Estimates, from a fitted model

For each compound: ML-estimated ion-clamped dielectric constant; ML-estimated bulk modulus [GPa]; ML-estimated thermal conductivity [W/(m K)]; ML-estimated volume per atom [Å³/atom]; ML-estimated band gap [electronvolts]
RbI3: 4.58 6.3 0.457 45.6 1.69
Zr3(LaO3)4: 4.41 156 2.47 14.24 5.06
Fe2CaS4: 7.7 42.3 3.04 20.1 0.86
Sr0.03Ca0.97IF: 3.31 24.9 2.06 25.2 6.18
MgSb2Pb3O9: 5.1 104 1.77 13.38 3.30
nickel(IV) oxide: 9.9 75 61 9.76 0.96
Ge2P2SeS4: 6.5 16.4 1.93 24.4 2.21
Pb1.83Mg0.2Nb1.8O6.39: 5.7 89 1.13 14.00 3.48
cadmium monochloride: 4.24 23.1 1.27 25.8 3.54
YZn0.85Ti0.15O3: 3.80 152 3.68 12.75 3.80
boron monoxide: 2.92 43.1 64 11.31 5.20
Ga0.49In0.51N: 5.8 159 41.3 13.31 1.81
Hf0.92S2Zr0.08: 7.0 38.5 5.9 22.4 1.88
Na6Nb4Si3Co3O22: 3.48 104 1.56 11.96 2.62
ScYSe3: 7.8 62 1.57 24.3 1.41
Co2In4NaClO12: 3.65 115 2.41 12.63 2.57